Output of a DFT surrogate for materials that may not exist.

[ML-r2SCAN with HSE06 band edges] lanthanum hafnate (space group P21/c, No. 14), Hf_La, growth conditions most conducive to defect formation (remark: further charges may be stable): midgap formation energy = -0.52 eV
[ML-r2SCAN+U] NiAl2HfO6 (space group Pna21), (100) surface: ionization potential = 6.33 eV
[ML-r²SCAN] BaY9Al3Mo6Se12 (space group P21/c): plasma frequency = 1.49 eV
[ML-r²SCAN] Ta19Zr81 glass (remark: a learned potential made the glass): formation energy per atom = 0.17 eV atom⁻¹